Surrogate-model predictions

formula & case & method & E$_b$ (isolated defects minus complex) for Cd$_{\mathrm{Hf}}$ (q = 0) + Si$_{\mathrm{Hf}}$ (q = +1) ⇌ (Cd$_{\mathrm{Hf}}$–Si$_{\mathrm{Hf}}$) (q = +1) [eV] \\
\hline
ferroelectric orthorhombic HfO$_2$ & Cd$_{\mathrm{Hf}}$-Si$_{\mathrm{Hf}}$ associate & estimated HSE06 & 0.84 \\